Properties predicted by machine learning for real and hypothetical materials (not simulated directly).

When ZrSiAlON glass (28.6 at.% Zr, 4.5 at.% Si, 4.5 at.% Al, 41.2 at.% O and 21.2 at.% N) is calculated with ML-r2SCAN meta-GGA (remark: a learned potential made the glass), the DC dielectric constant is 22.9. When Gd3NpO4Br4 in Amm2, no. 38 is calculated with ML-r2SCAN+rVV10, the predicted band-gap energy is 1.26 eV. We ran ML-r2SCAN+rVV10 on 1L ZrS3 supported on ZrSiS and found that its ideal work of separation (unrelaxed) is 0.31 J/m². We ran ML-r2SCAN meta-GGA on NaFCO4·F2O in Cc, no. 9 and found that its electronic part of the relative permittivity (εel) is 1.93. We ran ML-HSE06 + SOC on the junction between InP and Zn0.5625Cd0.25Mg0.1875Se, (001) orientation, at the in-plane lattice constant of InP (remark: this method failed a lab check) and found that its Ec(Zn0.5625Cd0.25Mg0.1875Se) - Ec(InP) is 0.21 eV. We ran ML-r2SCAN meta-GGA on MgAl2Se4 in I-4, no. 82 (T/K = 300) and found that its lattice contribution to thermal conductivity in the isotopically pure limit is 8.0 W/(m K). When Sc4AlRhGa2 in R-3m, no. 166 is calculated with ML-r2SCAN meta-GGA, the shear modulus G is 41.6 GPa. When a (001) slab of ScCo2In in Pmma, no. 51 is calculated with ML-r2SCAN+rVV10, the surface energy per unit area is 1.02 J/m². When bilayer Hg3PS4I is calculated with ML-r2SCAN+rVV10 (remark: this method failed a lab check), the reversible work of separation per unit interface area is 0.321 J/m². When a (11-21) slab of YRh3Ga2 in P6/mmm, no. 191 is calculated with ML-r2SCAN meta-GGA, the electron work function is 4.40 eV. We ran ML-r2SCAN with hybrid band edges on the amorphous Sc0.6Al0.4Se1.5/4H-SiC interface (remark: a learned potential made the glass; this method failed a lab check) and found that its ΔEc (Sc0.6Al0.4Se1.5 minus 4H-SiC) is 0.45 eV. We ran ML-r2SCAN+rVV10 on 1L BiOBr supported on MoSi2(110) and found that its ideal work of separation (unrelaxed) is 0.51 J/m². We ran ML-r2SCAN+U on a (110) slab of PdNb2O6 in Pbcn, no. 60 (from the bulk band edges) and found that its valence band maximum below the vacuum level is 6.59 eV. We ran ML-r2SCAN with HSE06's shift on Te-Si-Zn glass (37 at.% Si and 14 at.% Zn, balance Te) (remark: a learned potential made the glass; this method failed a lab check) and found that its predicted Tauc band gap is 1.17 eV. When RbYS3 in Pm-3m is calculated with ML-HSE06 hybrid DFT, the predicted band-gap energy is 1.90 eV. When the junction between β-Al1.5In0.25Ga0.25O3 and β-AlGaO3, (001) orientation, at the in-plane lattice constant of β-Al1.5In0.25Ga0.25O3 is calculated with an ML model of a dielectric-dependent hybrid + SOC (remark: this method failed a lab check), the Ec(β-AlGaO3) - Ec(β-Al1.5In0.25Ga0.25O3) is 0.07 eV. When ZrO2(−111) (baddeleyite type) with a CoAl(110) overlayer is calculated with ML-r2SCAN+rVV10 with HSE06 band edges, the n-type barrier height is 1.52 eV. We ran an ML model of a dielectric-dependent hybrid + SOC on β-Al1.5In0.5O3/β-Al0.5Ga1.5O3 on β-Ga2O3(−201) (remark: this method failed a lab check) and found that its Ec(β-Al0.5Ga1.5O3) - Ec(β-Al1.5In0.5O3) is -0.66 eV. When the junction between Hg0.125Zn0.875S0.6875Te0.3125 and Si1−xGex (x = 0.9375), (110) orientation, at the in-plane lattice constant of Ge is calculated with ML-HSE06 + SOC (remark: this method failed a lab check), the Ec(Si0.0625Ge0.9375) - Ec(Hg0.125Zn0.875S0.6875Te0.3125) is 0.06 eV. When a (100) slab of MgZrRuPt in F-43m, no. 216 is calculated with ML-r2SCAN meta-GGA, the electron work function is 3.81 eV. When SiSrMgON glass (19.8 at.% Si, 15.1 at.% Sr, 8.2 at.% Mg, 45 at.% O and 12 at.% N) is calculated with ML-r2SCAN meta-GGA (remark: a learned potential made the glass), the ΔE_form is -2.67 eV per atom. When KAl4Bi2Pd6Au3 in Pm, no. 6 is calculated with ML-r2SCAN meta-GGA, the incompressibility is 64 GPa. When In0.0625Al0.75Ga0.1875N/Al0.125Ga0.875N on GaN(0001) is calculated with ML-HSE06 + SOC (remark: this method failed a lab check), the Ev(In0.0625Al0.75Ga0.1875N) - Ev(Al0.125Ga0.875N) is -0.33 eV. We ran ML-HSE06 hybrid DFT on a (310) slab of ZrRu2O7 in C2/c, no. 15 (from the bulk band edges) and found that its valence band maximum below the vacuum level is 7.56 eV. We ran ML-r2SCAN meta-GGA on a neutral N vacancy in MgSc3TiN5 in Cm (N-rich) and found that its ΔEf is 2.65 eV. When Sr-terminated orthorhombic perovskite-structured SrSnO3(010) with a Cu3Au(111) overlayer is calculated with ML-r2SCAN+rVV10 with HSE06 band edges, the n-type barrier height is 0.77 eV. When P-3m1 ZrTe2(0001) on top of P-3m1 Ta2C(0001) is calculated with ML-r2SCAN+rVV10 (remark: this method failed a lab check), the work of separation (WoS) is 1.88 J/m². When the junction between In0.875Al0.125As0.1875P0.8125 and InxAl1−xAs (x = 0.5), (110) orientation, at the in-plane lattice constant of GaSb is calculated with ML-HSE06 + SOC (remark: this method failed a lab check), the Ev(In0.875Al0.125As0.1875P0.8125) - Ev(In0.5Al0.5As) is -0.11 eV. We ran ML-HSE06 hybrid DFT on a C atom occupying a N lattice site (C_N) in Ba5Ac6Np3HN16 in Cc, no. 9 (remark: further charges may be stable) and found that its transition level ε(-/0) measured from the VBM is 0.97 eV. We ran ML-r2SCAN meta-GGA on LaY3Te4 in R-3m, no. 166 and found that its plasma frequency is 4.68 eV. When Ca2ZnAsP in Cmc21 is calculated with ML-r2SCAN meta-GGA, the predicted band-gap energy is 1.13 eV. We ran ML-r2SCAN meta-GGA on SrPtAs2O5 in Pnma, no. 62 and found that its hole effective mass mh* is 2.14 m_e.